Properties predicted by machine learning

Compound	Space group	Method	Transverse sound speed [km/s]
LaYAl2CdSe7	No. 146	ML-r2SCAN+rVV10	1.95